hexagonal RbC₈ (rubidium graphite) in P6/mmm, (0001)-oriented surface by ML-r2SCAN+rVV10 => surface energy per unit area 0.22 J/m2